Formula  Space group  System  Theory  Remark  Transition level above valence band (+1/0) [eV]
Sr2PaP3  C2/m  silicon-on-strontium substitution (SiSr)  ML-HSE  further charges may be stable  1.09